## tetragonal Ca4 Ge1 Se2 in I-42d, no. 122, neutral Se vacancy defect (Vac_Se)
ML-r2SCAN+rVV10 results
net magnetic moment of the vacancy supercell relative to the pristine supercell: 0.002 μ_B

## non-crystalline P80Hf20 (2.350 g/cm3)
ML-r2SCAN+rVV10 results
remark: a learned potential made the glass; the potential biases the coordination
average coordination number: 4.1

## MgPt2Zn2 in C2/m
ML-DFT (r2SCAN) results
C11: 207 GPa

## cubic rhodium titanium fluoride (RhTiF6) in Pm-3m, no. 221
ML-DFT (r2SCAN) results
visible light transmission (VLT) through a 10 nm film: 90 %